Approximate values from a learned model for materials that may not exist.

We ran ML-r2SCAN+D4 on LiBS2 [P1] and found that its estimated bandgap is 2.81 eV. We ran ML-r2SCAN+rVV10 on MnBrF [P4/nmm] and found that its estimated bandgap is 3.14 eV. We ran ML-DFT (r2SCAN) on ScTa$_{2}$N [I4/mmm] and found that its estimated bandgap is 0.00 eV. When La$_{5}$Pb$_{3}$As [C2] is calculated with ML-DFT (r2SCAN), the estimated bandgap is 0.00 eV.